Ba0.5Ca0.5Hf0.25Sn0.75O3/LaxY1−xScO3 (x = 0.5) heterostructure, coherently strained to (001)-oriented Y0.5Bi0.5ScO3 / an ML model of a dielectric-dependent hybrid + SOC (remark: this method failed a lab check) / conduction-band offset (La0.5Y0.5ScO3 minus Ba0.5Ca0.5Hf0.25Sn0.75O3) 1.91 eV
SrZrxSn1−xO3 (x = 0.75)/LaxBi1−xInO3 (x = 0.5) heterostructure, coherently strained to (001)-oriented Ba0.5Pb0.5SnO3 / an ML model of a dielectric-dependent hybrid + SOC (remark: this method failed a lab check) / conduction-band offset (La0.5Bi0.5InO3 minus SrZr0.75Sn0.25O3) -1.03 eV
AgNbO3/AgTaxNb1−xO3 (x = 0.25) heterostructure, coherently strained to (001)-oriented SrHf0.5Ge0.5O3 / an ML model of a dielectric-dependent hybrid + SOC (remark: this method failed a lab check) / conduction-band offset (AgTa0.25Nb0.75O3 minus AgNbO3) 0.11 eV
KNbxSb1−xO3 (x = 0.75)/BiInO3 heterostructure, coherently strained to (001)-oriented GdScO3 / an ML model of a dielectric-dependent hybrid + SOC (remark: this method failed a lab check) / conduction-band offset (BiInO3 minus KNb0.75Sb0.25O3) 1.32 eV
BaTiO3/BaxSr1−xHfO3 (x = 0.5) heterostructure, coherently strained to (001)-oriented KNb0.75Sb0.25O3 / an ML model of a dielectric-dependent hybrid + SOC (remark: this method failed a lab check) / conduction-band offset (Ba0.5Sr0.5HfO3 minus BaTiO3) 2.06 eV
YInO3/CaHfO3 heterostructure, coherently strained to (001)-oriented KTaO3 / an ML model of a dielectric-dependent hybrid + SOC (remark: this method failed a lab check) / conduction-band offset (CaHfO3 minus YInO3) 1.23 eV
KTaO3/PbSnO3 heterostructure, coherently strained to (001)-oriented LaScO3 / an ML model of a dielectric-dependent hybrid + SOC (remark: this method failed a lab check) / conduction-band offset (PbSnO3 minus KTaO3) -0.07 eV
β-AlGaO3/β-(AlxGa1−x)2O3 (x = 0.375) heterostructure, coherently strained to (001)-oriented β-Lu1.5In0.5O3 / an ML model of a dielectric-dependent hybrid + SOC (remark: this method failed a lab check) / conduction-band offset (β-Al0.75Ga1.25O3 minus β-AlGaO3) -0.24 eV
β-(InxGa1−x)2O3 (x = 0.125)/β-(InxGa1−x)2O3 (x = 0.25) heterostructure, coherently strained to (001)-oriented β-Ga2O3 / an ML model of a dielectric-dependent hybrid + SOC (remark: this method failed a lab check) / conduction-band offset (β-In0.5Ga1.5O3 minus β-In0.25Ga1.75O3) -0.18 eV
β-Al0.5In0.25Ga1.25O3/β-Al0.75Ga1.25O3 on β-Al0.5Ga1.5O3(−201) / an ML model of a dielectric-dependent hybrid + SOC (remark: this method failed a lab check) / conduction-band offset (β-Al0.75Ga1.25O3 minus β-Al0.5In0.25Ga1.25O3) 0.35 eV
PbTiO3/KSbO3 heterostructure, coherently strained to (001)-oriented KTaO3 / an ML model of a dielectric-dependent hybrid + SOC (remark: this method failed a lab check) / conduction-band offset (KSbO3 minus PbTiO3) -2.36 eV
LaAlxSc1−xO3 (x = 0.75)/PbHfxSn1−xO3 (x = 0.25) heterostructure, coherently strained to (001)-oriented NdScO3 / an ML model of a dielectric-dependent hybrid + SOC (remark: this method failed a lab check) / conduction-band offset (PbHf0.25Sn0.75O3 minus LaAl0.75Sc0.25O3) -1.90 eV